Machine-learning estimates, not calculations

{"compound": "P42/mnm GeO2(100) on Pbcn Rh2O3(001)", "method": "estimated r²SCAN+rVV10", "work of separation [J/m²]": 1.9}
{"compound": "rhenium(10-10) on top of Ta2AlC(0001)", "method": "estimated r²SCAN+rVV10", "work of separation [J/m²]": 6.08}
{"compound": "Li2CeP2(0001) on top of BaCu2Se2(100)", "method": "estimated r²SCAN+rVV10", "work of separation [J/m²]": 1.17}
{"compound": "FeNi(001) on top of aluminum fluoride (01-12)", "method": "estimated r²SCAN+rVV10", "remark": "this method failed a lab check: work of separation", "work of separation [J/m²]": 0.7}